Estimates, from a fitted model

# ML-estimated Debye temperature [K]; ML-estimated highest Raman-active frequency [cm⁻¹]
GdGa4Ir (Pbam), 288, 260
H7Ru6N0.85Cl0.15O, 437, 1600
BaCo5As3, 317, 300
W3P, 313, 420
YbCrAs3 (Pbcm), 255, 280
Ir0.9Sb0.252Si0.588Se (P213), 337, 450
Pr2Zn1.2Sn3Hg4.8, 175, 170
NbPdCd2, 262, 220